Machine-learning estimates, not calculations

IrSi(010)/ZnGeAs2(101); ML-estimated r²SCAN+rVV10 (remark: this method failed a lab check: work of separation); work of separation: 1.8 J/m²
Tm(0001)/La2BiO2(101); ML-estimated r²SCAN+rVV10; work of separation: 2.3 J/m²
YIr2(110)/Na2S5(011); ML-estimated r²SCAN+rVV10 (remark: this method failed a lab check: work of separation); work of separation: 3 J/m²
hexagonal Co(0001)/FeNi3(100); ML-estimated r²SCAN+rVV10; work of separation: 4.9 J/m²
SrZn2P2(0001)/SiO2(001) [I-42d]; ML-estimated r²SCAN+rVV10; work of separation: 1.2 J/m²
Ag2F(01-11)/Ni3Se2(11-20); ML-estimated r²SCAN+rVV10; work of separation: 1.9 J/m²
P63/m Nb3Se4(10-10) on R-3c AlF3(10-14); ML-estimated r²SCAN+rVV10 (remark: this method failed a lab check: work of separation); work of separation: 0.8 J/m²
ErMg(110)/ZrW2(111); ML-estimated r²SCAN+rVV10; work of separation: 3.6 J/m²
cubic C(110)/LaOBr(001); ML-estimated r²SCAN+rVV10; work of separation: 0.2 J/m²
Hf2Si(001)/CrO2(100); ML-estimated r²SCAN+rVV10; work of separation: 4.2 J/m²
YPtSb(110)/HfSe3(001); ML-estimated r²SCAN+rVV10; work of separation: 1 J/m²
ScGe(010)/InGaZnO4(11-20); ML-estimated r²SCAN+rVV10 (remark: this method failed a lab check: work of separation); work of separation: 2.1 J/m²
YN(100)/PbSe(100); ML-estimated r²SCAN+rVV10; work of separation: 0.6 J/m²
LiTl(111)/Mg(0001); ML-estimated r²SCAN+rVV10; work of separation: 1.2 J/m²
P63/mmc Ru(10-10) on P-62m TaN(10-10); ML-estimated r²SCAN+rVV10; work of separation: 4.6 J/m²
CoSi2(111)/LuS(100); ML-estimated r²SCAN+rVV10; work of separation: 2 J/m²
BAs(110)/ZnSnAs2(110); ML-estimated r²SCAN+rVV10; work of separation: 1.1 J/m²
HoHg(110)/Fe(110); ML-estimated r²SCAN+rVV10; work of separation: 3 J/m²
ScAs(100)/ErSb(100); ML-estimated r²SCAN+rVV10; work of separation: 0.9 J/m²
Cmcm ZrSi2(010) on C2/m CoGe(001); ML-estimated r²SCAN+rVV10; work of separation: 4.8 J/m²
LaNi2(100)/Si(100); ML-estimated r²SCAN+rVV10 (remark: this method failed a lab check: work of separation); work of separation: 3.1 J/m²
RuAl(110) on LaOCl(001) (matlockite structure); ML-estimated r²SCAN+rVV10 (remark: this method failed a lab check: a work of adhesion's change between two substrates); work of separation: 0.6 J/m²
Pm-3m LaMg(100) on Im-3m Ta(111); ML-estimated r²SCAN+rVV10; work of separation: 2.9 J/m²
Mo3Ge(110)/YAg(110); ML-estimated r²SCAN+rVV10; work of separation: 3.2 J/m²